Estimates, from a fitted model

For each compound: ML-estimated enthalpy of formation from the elements [eV/atom]; ML-estimated melting point [K]; ML-estimated Debye temperature [K]; ML-estimated volume per atom [Å³]; ML-estimated isotropic shear modulus [GPa]
KH2BrO, -1.4 573 218 17.98 8.6
bromine monofluoride, -0.58 250 144 21.9 6.0
Sc3Al10, -0.46 1645 594 17.26 68
cubic CoAl2Rh (Pm-3m, No. 221), -0.8 1965 530 12.61 101
InCl3, -1.4 681 166 26.5 7.8
CsGaH4, -0.25 469 161 19.42 5.2
Cs3K2SnHg6Br21, -1.1 600 108 35.1 6.2
CeGe2O6, -2.5 1559 467 12.37 61
CaSi3, -0.29 1229 511 18.84 48.3
AlSe, -1.0 1375 243 24.3 18.1
BaMg4Ni2SO10, -2.5 1826 515 11.68 56
Er5In3Sb21Mo9, -0.37 1450 251 22.9 46.5
Ge0.9Co0.1, -0.02 736 326 18.07 45.7
tetragonal Nb8Mn (I4/mmm, No. 139), -0.03 2208 288 17.36 43.0
Mo3Pt5, -0.30 2118 365 14.98 134
praseodymium diphosphide, -1.2 1720 342 21.9 43.5
AgAsS, -0.11 889 185 22.4 14.4
AlSi, 0.00 956 504 18.38 47.2
BaBi2F8, -2.9 979 251 15.26 25.3
Si3Pt5, -0.64 1563 279 15.01 68
Si3Sb2O9, -2.5 1194 408 13.99 36.6
HSe3S6Cl7, -0.22 298 153 25.2 5.1
tetragonal K5Al3F14 (P4/mnc, No. 128), -3.6 995 360 14.48 19.5
La2AlCl9, -2.5 835 221 26.9 12.0
SrLi2IrO4, -2.0 1432 379 11.47 44.3
KNbSi3O9, -3.0 1574 504 14.20 42.7
Im-3m Mn7Pt3, -0.37 1721 330 14.55 72
MgSi2O5, -3.1 1582 791 9.78 90
FOSm, -4.2 2456 395 14.15 65
SnH6S5, -0.25 458 208 16.85 6.4
Si2Pt, -0.44 1438 361 15.51 70
tetragonal Cu3O2 (P-421m, No. 113), -0.65 1385 265 12.23 21.5